Surrogate-model predictions.

| Formula | Space group | Method | Result |
|---|---|---|---|
| TiTl2Co5SbO14 | P21, no. 4 | ML-hybrid DFT (HSE06) | electronic permittivity 5.53 |
| sodium pertechnetate (NaTcO4) | I41/a, no. 88 | ML-DFT (r2SCAN) | electronic permittivity 3.14 |
| Nb3Cr2Ga3O15 | Pnc2, no. 30 | ML-hybrid DFT (HSE06) | electronic permittivity 4.71 |
| BaAgCrTe3 | P21/m | ML-r2SCAN and r2SCAN+rVV10 | electronic permittivity 11.0 |
| Ca2V2Te2O11 | P21/m, no. 11 | ML-DFT (r2SCAN) | electronic permittivity 3.97 |
| Rb4ScPaPd6Se12 | Fddd, no. 70 | ML-r2SCAN and r2SCAN+rVV10 | electronic permittivity 7.40 |
| Ca12Hg17O29 | F-43m, no. 216 | ML-DFT (r2SCAN) | electronic permittivity by r2SCAN 4.64 |
| TiTa2O7 | I-4m2 | ML-hybrid DFT (HSE06) | electronic permittivity 4.67 |
| Rb3Bi | P63/mmc | ML-hybrid DFT (HSE06) | electronic permittivity 7.10 |
| K3Cu2F7 | C2, no. 5 | ML-hybrid DFT (HSE06) | electronic permittivity 2.18 |
| BaNa7Nb3I21 | Pmc21, no. 26 | ML-r2SCAN and r2SCAN+rVV10 | electronic permittivity 4.82 |
| Ga3ZrO6 | P21/c, no. 14 | ML-DFT (r2SCAN) | electronic permittivity 4.25 |
| AgScZr2Te6 | P312, no. 149 | ML-DFT (r2SCAN) | electronic permittivity by r2SCAN 15.1 |
| Hg2ZnSeTe2 | Cmc21 | ML-DFT (r2SCAN) | electronic permittivity by r2SCAN 11.3 |
| AgZn2AlTe4 | Pbcm, no. 57 | ML-DFT (r2SCAN) | electronic permittivity by r2SCAN 7.81 |
| MgZnSi2As4 | I-4, no. 82 | ML-DFT (r2SCAN) | electronic permittivity 9.9 |
| K2RbF6 | Immm, no. 71 | ML-hybrid DFT (HSE06) | electronic permittivity 2.14 |
| KBaH3 | Pm-3m, no. 221 | ML-hybrid DFT (HSE06) | electronic permittivity 3.15 |
| WAs6O12 | R-3 | ML-hybrid DFT (HSE06) | electronic permittivity 4.00 |
| CuBe3AlO5 | R3m, no. 160 | ML-DFT (r2SCAN) | electronic permittivity by r2SCAN 4.03 |
| LaCO3 | R-3c, no. 167 | ML-hybrid DFT (HSE06) | electronic permittivity 3.31 |
| Ba7Sc4AgP9 | P63/mmc, no. 194 | ML-r2SCAN and r2SCAN+rVV10 | electronic permittivity 8.9 |
| BiScGe2Te6 | R3, no. 146 | ML-DFT (r2SCAN) | electronic permittivity by r2SCAN 12.5 |
| LiSmS2 | R-3m | ML-DFT (r2SCAN) | electronic permittivity by r2SCAN 5.55 |
| Ac6Mg6Cu3HgO19 | P-1 | ML-r2SCAN and HSE06 | electronic permittivity 4.18 |
| Li4Nb3VO12 | C2/m, no. 12 | ML-DFT (r2SCAN) | electronic permittivity by r2SCAN 4.91 |
| Sr4Fe6O12S | I-43m, no. 217 | ML-hybrid DFT (HSE06) | electronic permittivity 3.48 |
| iron selenide (FeSe) | C2/m, no. 12 | ML-hybrid DFT (HSE06) | electronic permittivity 8.2 |
| NaSbSe2 | Fd-3m, no. 227 | ML-DFT (r2SCAN) | electronic permittivity 10.6 |
| HfWO4 | Pnna, no. 52 | ML-DFT (r2SCAN) | electronic permittivity by r2SCAN 6.92 |
| CaMoSe4 | P2/c | ML-DFT (r2SCAN) | electronic permittivity by r2SCAN 11.2 |
| Y2Tc2O7 | Fd-3m, no. 227 | ML-DFT (r2SCAN) | electronic permittivity 5.93 |